Estimated by a model fitted to DFT

Cr3Si (110)/Ti2O (0001) interface; ML-r2SCAN+rVV10; W_sep: 5.47 J m-2
Cr2AlC (0001)/BaTiF6 (01-12) interface; ML-r2SCAN+rVV10 (remark: this method failed a lab check: work of separation); W_sep: 1.18 J m-2
Nb2AlC (0001)/Fe4N (100) interface; ML-r2SCAN+rVV10; W_sep: 5 J m-2
OsP2 (001)/MgNb2O6 (100) interface; ML-r2SCAN+rVV10; W_sep: 1.05 J m-2